| Crystal | Theory | Remark | n-SBH [eV] |
|---|---|---|---|
| TaN(110)–1L-SnSe2 interface | ML-r2SCAN+rVV10 with HSE06 band edges | this method failed a lab check | 0.2 |
| Cu(111)–1L-SnS2 interface | ML-r2SCAN+rVV10 with HSE06 band edges | this method failed a lab check | 0.3 |